* Li2Si(ZrN2)3 in C2/m: ML-r2SCANh static relative permittivity 63.3
* Ba4PtSe3 in I4/mmm, Ba vacancy defect (Vac(Ba)), in the growth that favours it most: ML-r2SCAN with HSE06 band edges (remark: further charges may be stable) midgap formation energy 1.76 eV
* MgFeOSe in Cmc2_1: ML-r2SCAN and HSE06 static relative permittivity 9.7
* non-crystalline Hf25.5Al5.9Mg1.7Si1.7O65.1: ML-r2SCAN meta-GGA (remark: a learned potential made the glass) DC dielectric constant 16.3
* K2BaHgSb2 in Pmc21: ML-r2SCAN+rVV10 electron band mass 0.124 m_e
* La2O3 in C2/m, at 300 K: ML-r2SCAN meta-GGA lattice thermal conductivity κl in the absence of isotopic disorder 2.47 W/m·K
* monolayer ZrS2 on a CoSi2(110) electrode: ML-r2SCAN+rVV10 work of separation without relaxation 0.78 J/m^2
* RbHoO2(10-11) on InGaZnO4(11-20): ML-r2SCAN+rVV10 (remark: this method failed a lab check) work of separation per unit area 1.18 J/m^2
* Si0.625Ge0.3125Sn0.0625/Al0.0625Ga0.9375As0.375P0.625 heterostructure, coherently strained to (001)-oriented Ge: ML-HSE06 with spin–orbit coupling (remark: this method failed a lab check) CBM of Al0.0625Ga0.9375As0.375P0.625 relative to Si0.625Ge0.3125Sn0.0625 0.41 eV
* Ti2AlN/diamond(111) contact: ML-r2SCAN with HSE06 band edges (remark: this method failed a lab check) n-type SBH 4.24 eV
* NaMoS2 in P-1: ML-r2SCAN+U modulus of elasticity in shear 52 GPa
* Zr9V4S in Cmcm, (010) surface: ML-r2SCAN+D4 E_surf 1.67 J/m^2
* non-crystalline B15.8Ti13.7Si6.5O64: ML-r2SCAN meta-GGA (remark: a learned potential made the glass) DC dielectric constant 8.4
* Au2O3(010) on InGaSb2(100) [zincblende (110)], fit 4: ML-r2SCAN+rVV10 (remark: this method failed a lab check) work of separation per unit area 2.78 J/m^2
* In0.125Ga0.875As/MgS on GaAs(001): ML-HSE06 with spin–orbit coupling (remark: this method failed a lab check) CBM of MgS relative to In0.125Ga0.875As 0.71 eV
* a-B-Nb-O (cation ratio B:Nb = 63:37): ML-r2SCAN+rVV10 (remark: a learned potential made the glass) modulus of elasticity 48.4 GPa